# Predictions of a model fitted to DFT for materials that may not exist (not simulated directly)

## Sr2MgAlN3 (space group P21/c), (10-2) surface
ML-r²SCAN results
IP: 2.43 eV